Estimates, from a fitted model

# ML-estimated band gap [electron volts]
AgAs(PSe3)2 = 1.81
Sr0.54Ca0.46AgGa3O6 = 3.30
rhombohedral Li1.9Ag0.1HfTeO6 (R3, #146) = 3.75
Zr2H6S = 2.51
DyBr0.96Cl0.04O = 5.35
In0.14Ga0.86As = 1.20
Cs2Ni3S4 = 1.39
Ca2MnCu2Se2O2 = 1.83
RbPb2Cl5 = 4.35
CuI0.98Br0.02 = 3.01
K4Pb5Cl2O8 = 2.77
Cs3Fe3RhF15 = 2.45
Ca8B5O15F = 6.59
BaCdSiS4 = 3.74
Ni0.9Fe0.1O = 3.72
Al5P3Te3 = 1.89
KZn2GaS4 = 3.53
monoclinic BaAg2I2O7 (P21/c, #14) = 3.13
Rb3B0.95In0.05P2 = 2.13
Ba0.05Sr0.95B2O4 = 6.82
AlAg(PSe3)2 = 2.15
GaO0.15N0.85 = 3.16
Sc2Sn3Te6 = 0.31
Y2Ti2Te2O5 = 0.61